These calculated values have been blurred a little, so none is exact.

With the approximate HSE06 + spin-orbit coupling functional, the Ec(InP) - Ec(MgSe) for the interface of MgSe with InP on InP(110) (remark: this method failed a lab check: barrier for electrons) works out to -0.66 eV.
Next is the (La_{Zr}–La_{Zr}) defect complex in monoclinic O2Zr (P21/c) (remark: the host may rearrange around La_Zr–La_Zr(0)), where approximate PBE0 puts the (-2/0) CTL above the VBM at 1.5 eV.
The approximate HSE06 data give the migration barrier within the (0 0 1) plane for N hopping between interstitial positions in 4H-CSi (q=0, unpaired electrons: 1) as 2.5 eV.
Checked the approximate r2SCAN segregation energy per point defect for a Σ11(113) GB in molybdenum with its expanded site and its compressed site both vacant and got -3.54 eV.
